Estimates, from a fitted model

# ML-estimated coefficient of thermal conductivity [W/(m K)]; ML-estimated formation enthalpy [eV per atom]; ML-estimated shear modulus μ [GPa]; ML-estimated volume per atom [Å³ per atom]
Mn0.6035Fe0.3395O is 5.1 -1.83 52 10.92
LaMnBi is 1.84 -0.69 27 27.3
B7H4S2 is 7.9 -0.22 11 11.77
Ca2CSO7 is 1.90 -2.46 32 12.20
MoCoAs is 4.56 -0.27 80 13.45
ZnSnP1.79As0.21 is 4.14 -0.30 39 22.9
Ir0.8645Rh0.0455S2 is 13.1 -0.48 64 16.50
Lu0.21Gd0.79AgF4 is 1.16 -3.26 26 13.99
Nd2MnO4 is 2.84 -3.25 61 13.91
Ca3TeAl2H6O8F8 is 1.50 -2.63 33 10.45
CSe2 (carbon diselenide) is 4.44 0.55 2.8 29.3
Er2Tb2Lu2Si6O21 is 3.71 -3.56 65 12.77
YAg3S4 (P-43m) is 2.82 -0.79 18 20.6
Rh0.1Zn0.9SnAs2 (I-42d) is 3.01 -0.22 32 24.9
Mg0.005Mn0.97In0.0008Fe0.0192CO3 is 4.59 -1.84 47 10.30
V9InPt3Au3 is 3.72 -0.27 71 15.01
SnSb6Cl4 is 0.73 -0.49 12 30.4
TiPdO is 3.48 -1.77 65 12.19
Ag4STe is 0.224 -0.12 13 21.1
Ho6CuS10 is 1.45 -2.09 37 21.3
V3GaO9 is 3.15 -2.28 30 14.23
TlCl3 (thallic chloride) is 0.77 -0.82 6.1 28.7
Cs2CuCl2.6Br1.4 is 0.69 -1.63 5.9 33.3
LiCaF3 is 3.76 -3.82 44 11.06